At the ML-r2SCAN with HSE06's shift level, amorphous La38Ga8Te54 (remark: a learned potential made the glass; this method failed a lab check) shows a predicted Tauc-plot optical bandgap of 1.9 eV. According to ML-r2SCAN with HSE06's shift, amorphous SiCaYOxNy (Si:Ca:Y = 66:20:14, O:N = 71:29) (remark: a learned potential made the glass; this method failed a lab check) has a predicted Tauc-plot optical bandgap of 5.2 eV. At the ML-r2SCAN with HSE06's shift level, amorphous Si0.46Ca0.32Ba0.14Mg0.08O1.46 (remark: a learned potential made the glass; this method failed a lab check) shows a predicted Tauc-plot optical bandgap of 6.1 eV. According to ML-r2SCAN with HSE06's shift, amorphous HfSiOxNy (Hf:Si = 66:34, O:N = 50:50) (remark: a learned potential made the glass; this method failed a lab check) has a predicted Tauc-plot optical bandgap of 3.6 eV. At the ML-r2SCAN with HSE06's shift level, amorphous SiYSrOxNy (Si:Y:Sr = 37:32:31, O:N = 91:9) (remark: a learned potential made the glass; this method failed a lab check) shows a predicted Tauc-plot optical bandgap of 4.9 eV. According to ML-r2SCAN with HSE06's shift, amorphous Ti65Te17Nb11Ta7 oxide (remark: a learned potential made the glass; this method failed a lab check) has a predicted Tauc-plot optical bandgap of 3.8 eV. According to ML-r2SCAN with HSE06's shift, amorphous NbSrOxNy (Nb:Sr = 74:26, O:N = 71:29) (remark: a learned potential made the glass; this method failed a lab check) has a predicted Tauc-plot optical bandgap of 3.4 eV. According to ML-r2SCAN with HSE06's shift, amorphous Co65Zr35 oxynitride with 28% N (remark: a learned potential made the glass; this method failed a lab check) has a predicted Tauc-plot optical bandgap of 3.2 eV. According to ML-r2SCAN with HSE06's shift, amorphous SiInBOxNy (Si:In:B = 56:24:20, O:N = 62:38) (remark: a learned potential made the glass; this method failed a lab check) has a predicted Tauc-plot optical bandgap of 3.9 eV. At the ML-r2SCAN with HSE06's shift level, amorphous La72Sc21Zr7 oxynitride with 38% N (remark: a learned potential made the glass; this method failed a lab check) shows a predicted Tauc-plot optical bandgap of 2.9 eV. According to ML-r2SCAN with HSE06's shift, amorphous Ge0.43Al0.3Ta0.27O1.985 (remark: a learned potential made the glass; this method failed a lab check) has a predicted Tauc-plot optical bandgap of 5.0 eV. According to ML-r2SCAN with HSE06's shift, amorphous SiAlOxNy (Si:Al = 94:6, O:N = 70:30) (remark: a learned potential made the glass; this method failed a lab check) has a predicted Tauc-plot optical bandgap of 5.6 eV. According to ML-r2SCAN with HSE06's shift, amorphous Al0.86Sc0.1P0.04O1.54 (remark: a learned potential made the glass; this method failed a lab check) has a predicted Tauc-plot optical bandgap of 6.0 eV. According to ML-r2SCAN with HSE06's shift, amorphous As42Ge20Ta19Se19 (remark: a learned potential made the glass; this method failed a lab check) has a predicted Tauc-plot optical bandgap of 1.3 eV. At the ML-r2SCAN with HSE06's shift level, amorphous Ge0.13Te0.11S0.76 (remark: a learned potential made the glass; this method failed a lab check) shows a predicted Tauc-plot optical bandgap of 1.7 eV. At the ML-r2SCAN with HSE06's shift level, amorphous La51Nb29As11Si9 oxide (remark: a learned potential made the glass; this method failed a lab check) shows a predicted Tauc-plot optical bandgap of 4.7 eV.